Estimates from a network trained on simulations for real and hypothetical materials (not first-principles results):

Na2UMo2O10 in P4/nmm, no. 129 by ML-r²SCAN shifted to the HSE06 gap -> coefficient of direct absorption for 589 nm light 0.0 per μm
C6H8Cl3NO in P21/c by ML-r²SCAN+rVV10 shifted to the HSE06 gap -> coefficient of direct absorption for 589 nm light 0.0 per μm
TlScF6 in P-31c, no. 163 by ML-r²SCAN shifted to the HSE06 gap -> coefficient of direct absorption for 589 nm light 0.0 per μm
Cs3NaCr2O8 in C2/c by ML-r²SCAN shifted to the HSE06 gap -> coefficient of direct absorption for 589 nm light 0.0 per μm
Si13As9 in C2/m, no. 12 by ML-r²SCAN+rVV10 shifted to the HSE06 gap -> coefficient of direct absorption for 589 nm light 1.8 per μm
BaCa7Al16S32 in Cmcm, no. 63 by ML-r²SCAN+U shifted to the HSE06 gap -> coefficient of direct absorption for 589 nm light 0.0 per μm
Na3NbSe4 in Pnma, no. 62 by ML-r²SCAN+rVV10 shifted to the HSE06 gap -> coefficient of direct absorption for 589 nm light 0.0 per μm
Mn2BeZnSnTeF14 in P2/m, no. 10 by ML-r²SCAN shifted to the HSE06 gap -> coefficient of direct absorption for 589 nm light 0.0 per μm
CsNaUF6 in P-31c by ML-r²SCAN+U shifted to the HSE06 gap -> coefficient of direct absorption for 589 nm light 0.0 per μm
Ba2FeNpO6 in C2221 by ML-r²SCAN+U shifted to the HSE06 gap -> coefficient of direct absorption for 589 nm light 0.0 per μm
AlH12C9Se3N2 in R-3, no. 148 by ML-r²SCAN+rVV10 shifted to the HSE06 gap -> coefficient of direct absorption for 589 nm light 0.0 per μm
TiVO4 in Cm, no. 8 by ML-r²SCAN+U shifted to the HSE06 gap -> coefficient of direct absorption for 589 nm light 0.0 per μm